NiMoN2 in P6_3mc, #186, T/K = 300; ML-r2SCAN meta-GGA; lattice contribution to thermal conductivity in the isotopically pure limit 31.8 W m-1 K-1
Ca2Zr3Mn5Si2Ag3S20 in P-1, #2, (100) surface plane, from the bulk band edges; ML-HSE06 hybrid DFT; ionization potential (IP) 5.99 eV
MnSiNi4As7Au7 in P-3; ML-r2SCAN+rVV10; enthalpy of formation -0.12 eV atom⁻¹
film of SrTiO3(110) on monoclinic BiVO4(010); ML-r2SCAN+rVV10 (remark: this method failed a lab check); separation work 1.49 J/m2
Al3Sc(111)–ZnGa2O4(001) (spinel type) interface; ML-r2SCAN+rVV10 (remark: this method failed a lab check); ideal work of separation (W_sep) 1.55 J/m2
MgIn3Ga3 in R-3, #148, In interstitial migration, path: the easiest; ML-r2SCAN on a learned potential's paths; diffusion energy barrier 0.14 eV
non-crystalline As54S30Sb16; ML-r2SCAN+D3 (remark: a learned potential made the glass); predicted E_gap (excl. tail states) 1.41 eV
ZnPt2 in Pnnm; ML-r2SCAN+rVV10; G-modulus 75 GPa
Cu2GeP4 in Pnma, (001) surface, from the bulk band edges; ML-r2SCAN meta-GGA; ionization potential (IP) 4.89 eV
interface of GaAs0.1875Sb0.8125 with InAs on a (001) InP substrate; ML-HSE06+SOC (remark: this method failed a lab check); barrier height for holes going from GaAs0.1875Sb0.8125 to InAs 0.54 eV
HfSiS/single-layer WSSe (Se side down) junction; ML-r2SCAN+rVV10; Wad (unrelaxed) 0.30 J/m2
Au(100)/single-layer PtTe2 junction; ML-r2SCAN+rVV10; Wad (unrelaxed) 1.06 J/m2
Zr2Sc6TlZnAsS6 in Pc, #7; ML-HSE06 hybrid DFT; predicted energy gap 0.00 eV
ErAs in contact with 3C-SiC(110); ML-r2SCAN with HSE06 band edges (remark: this method failed a lab check; 4f levels left out); electron Schottky barrier 0.70 eV
non-crystalline Sn0.48In0.29Hf0.23O1.855; ML-r2SCAN meta-GGA (remark: a learned potential made the glass); static relative permittivity 16.0
KCd2Br5 in P2_1/m, #11; ML-HSE06 hybrid DFT; predicted energy gap 3.72 eV